A machine-learned model estimated all of the following values to approximate the stated functional; they are not calculations or measurements. Some random noise has been added.

The interfacial work of separation (both surfaces relaxed, impurity retained by the one that binds it more strongly) obtained with ML-r²SCAN+rVV10 for a layer of In(101) on a substrate of N-terminated Ta2N(-12-11) (ε-Fe2N type) with F at a dose of 6.9e14 cm^-2 sandwiched between them (remark: this method has passed no lab check, and failed one on pairs that react) is about 0.6 J/m^2.
Going by ML-r2SCAN, the relaxed separation work for the Nb(110)/MoO2(010) (tugarinovite type) junction incorporating an amount of S equivalent to 0.20 ML (remark: not checked against measurements) should be 1.6 J/m^2.
For ZrO2(100) (polar orthorhombic hafnia structure) covered first with Cr impurities at 1.4e15 cm⁻² and then with Ni(001) (remark: this method failed a lab check: a work of adhesion's change between two substrates), the ML-r²SCAN+rVV10 relaxed separation work is 3.2 J/m^2.
ML-r2SCAN work of separation (relaxed, with the impurity staying on whichever surface gives the lower energy) for Co(0001) on TiO2(101) (rutile structure) with 4.0 F atoms per square nanometre where the two meet (remark: not checked against measurements): about 1.1 J/m^2.
In the case of Ta2C(01-12) (anti-CdI2 type) covered first with 5.9 atoms/nm² of Mg and then with NiAl(110) (remark: this method has passed no lab check, and failed one on pairs that react), the relaxed work of separation from ML-r²SCAN+rVV10 is 2.4 J/m^2.
For Cr(110) on GeO2(110) (rutile structure) with Mg at a coverage of 1/4 ML between them (remark: not checked against measurements), the impurity-modified work of separation expected from ML-r2SCAN is about 1.4 J/m^2.
Q: What is the ML-r2SCAN work of adhesion (energy per area to part the interface into relaxed surfaces, leaving the impurity where the energy is lower) for PtCoO2(01-12) (delafossite type) coated with Rh(111), with B at 13.0 atoms per nm² at the boundary (remark: not checked against measurements)? A: 1.99 J/m^2.
The short answer is that the ML-r²SCAN+rVV10 relaxed work of separation (cost per unit area of detaching the film, with the impurity on the more favourable face) for Ir(111) on ZnO(10-10) (wurtzite type) with an amount of C equivalent to 0.19 ML where the two meet (remark: this method failed a lab check: a work of adhesion's change between two substrates) is 1.8 J/m^2.
Going by ML-r2SCAN, the relaxed separation work (lower of the values for leaving the impurity on the film or on the substrate) for a layer of In(101) on a substrate of ZrC(001) (rock salt type) with N at 1/2 monolayer coverage sandwiched between them (remark: not checked against measurements) should be about 0.82 J/m^2.
